ML estimates (not simulated directly):

Calculations on melt-quenched amorphous germanium-silicon-sulfur (25 at.% Ge, 13 at.% Si and 62 at.% S) with an ML model of a learned potential yield a ρ of 2.5 g/cm3. Calculations on melt-quenched amorphous arsenic-sulfur (27 at.% As and 73 at.% S) with an ML model of a learned potential yield a ρ of 2.6 g/cm3. With an ML model of a learned potential, we obtain for melt-quenched amorphous Mg-Y-Al-O (cation ratio Mg:Y:Al = 64:31:5) a ρ of 3.8 g/cm3. With an ML model of a learned potential, we obtain for melt-quenched amorphous Al-Mg-Si-O (cation ratio Al:Mg:Si = 42:31:27) a ρ of 2.7 g/cm3. Calculations on melt-quenched amorphous germanium-antimony-selenium (22 at.% Ge, 9 at.% Sb and 69 at.% Se) with an ML model of a learned potential yield a ρ of 4.2 g/cm3. With an ML model of a learned potential, we obtain for melt-quenched amorphous Ta-La-Al-O (cation ratio Ta:La:Al = 47:29:24) a ρ of 6.1 g/cm3. Calculations on melt-quenched amorphous germanium-arsenic-selenium-sulfur (12 at.% Ge, 8 at.% As, 16 at.% Se and 64 at.% S) with an ML model of a learned potential yield a ρ of 2.7 g/cm3. With an ML model of a learned potential, we obtain for amorphous As42Ga17Si30S11 a ρ of 4.0 g/cm3. With an ML model of a learned potential, we obtain for amorphous Ta48Al43Y9 oxynitride with 21% N a ρ of 6.0 g/cm3. Calculations on melt-quenched amorphous germanium-tellurium-selenium (32 at.% Ge, 29 at.% Te and 39 at.% Se) with an ML model of a learned potential yield a ρ of 4.6 g/cm3. Calculations on melt-quenched amorphous Si32.2Sr6.1O43.8N17.9 with an ML model of a learned potential yield a ρ of 2.9 g/cm3. With an ML model of a learned potential, we obtain for amorphous As oxynitride with 36% N a ρ of 4.0 g/cm3.